Rough figures, taken from calculations and perturbed at random

monoclinic HfO<sub>2</sub>, Y–Y complex (Y<sub>Hf</sub>–Y<sub>Hf</sub>) by approximate hybrid DFT (HSE06) (remark: the host may rearrange around Y_Hf–Y_Hf(+1); the host may rearrange around Y_Hf(+1)) => binding energy (positive if they attract) (Fermi level at the host's own trapped hole's level) 0.13 eV
hexagonal BN in P6<sub>3</sub>/mmc, migration of the S<sub>N</sub>–Vac<sub>N</sub> pair, q = +2 by approximate hybrid DFT (HSE06) (remark: The guest and the vacancy have formal charges of one sign, so they may repel, and be kept together only by the definition; At the highest saddle the closed shell isn't the lowest electronic state) => migration barrier (in all three dimensions) 5.37 eV
zinc-blende GaP in F-43m, La hopping between interstitial positions, q = +3 by approximate hybrid DFT (HSE06) => migration barrier (in all three dimensions) 0.69 eV
hexagonal La<sub>2</sub>O<sub>3</sub> in P-3m1, Ge–Y complex (Ge<sub>La</sub>–Y<sub>La</sub>) by approximate hybrid DFT (HSE06) (remark: Ge_La–Y_La(-1) has rearranged away from the named sites; the host may rearrange around Ge_La–Y_La(-1)) => binding energy (positive if they attract) (Ge_La(-1) + Y_La(0) → Ge_La–Y_La(-1)) 0.13 eV